Q: What does ML-r2SCAN+rVV10 with HSE06 band edges give for a Cu atom occupying a Ca lattice site (CuCa) in tetragonal Al2CaTe4 (space group P4/nbm, No. 125) (at the chemical potential limit most favorable to the defect) (remark: further charges may be stable)?
A: The formation energy with Fermi level in mid gap is 0.98 eV.

Q: What does ML-r2SCAN with HSE06's shift give for a-Al28.7Si9.1B5.7O30N26.6 (remark: a learned potential made the glass; this method failed a lab check)?
A: The estimated Tauc gap is 4.83 eV.

Task: estimate the ML-DD-RSH-CAM result for a N atom occupying a S lattice site (NS) in wurtz-stannite CdAg2GeS4 (remark: further charges may be stable).
Answer: transition level above valence band (+1/0) 0.33 eV

Q: What does ML-r2SCAN+rVV10 give for R-3c TeO3(12-32) on F-43m BeSe(110) (remark: this method failed a lab check)?
A: The work of separation is 2.11 J/m².

Task: estimate the ML-r2SCAN+rVV10 with HSE06 band edges result for the RhTe2–1L-ZrS2 interface (remark: this method failed a lab check).
Answer: electron barrier 0.31 eV

Task: estimate the ML-HSE06 hybrid DFT result for Bi8W4Te2O29 (space group P1).
Answer: estimated band gap 2.90 eV

Q: What does ML-r2SCAN+rVV10 give for amorphous Sn45Ga21W20Zr14 oxide (remark: a learned potential made the glass)?
A: The formation energy is -2.15 eV/atom.

Q: What does ML-r2SCAN+U give for delta-Ce11O20?
A: The shear modulus is 62 GPa.

Task: estimate the ML-r2SCAN meta-GGA result for orthorhombic ScY2SbO7 (space group Imma, No. 74).
Answer: formation energy -3.24 eV/atom

Task: estimate the ML-DFT (PBEsol) result for rhombohedral ZrSc2NaO2N2 (space group R-3m, No. 166).
Answer: bulk modulus 161 GPa

Task: estimate the ML-r2SCAN meta-GGA result for amorphous Ti56Nb21Ge23 (remark: a learned potential made the glass; the modulus is about 15% above a fully relaxed glass's).
Answer: Young's modulus 125 GPa

Task: estimate the ML-r2SCAN with HSE06 band edges result for an O atom occupying an As lattice site (OAs) in orthorhombic Si2Te3As2P2 (space group I222, No. 23) (at the chemical potential limit most favorable to the defect) (remark: further charges may be stable).
Answer: formation energy with Fermi level in mid gap 2.33 eV

Q: What does ML-r2SCAN with HSE06 band edges give for a Sb antisite on the Y site (SbY) in rhombohedral YSbO3 (space group R-3, No. 148) (at the chemical potential limit most favorable to the defect) (remark: further charges may be stable)?
A: The formation energy with Fermi level in mid gap is 0.53 eV.

Task: estimate the ML-r2SCAN meta-GGA result for monoclinic In6Zn2Y4La3Ba3 (space group C2/m, No. 12).
Answer: shear modulus 20.3 GPa

Q: What does ML-r2SCAN meta-GGA give for amorphous zirconium-cobalt-boron-phosphorus alloy (52 at.% Zr, 23 at.% Co, 7 at.% B and 18 at.% P) (remark: a learned potential made the glass)?
A: The density is 6.61 g/cm³.

Task: estimate the ML-r2SCAN meta-GGA result for Mg4P6N12S (space group I-43m).
Answer: shear modulus 78 GPa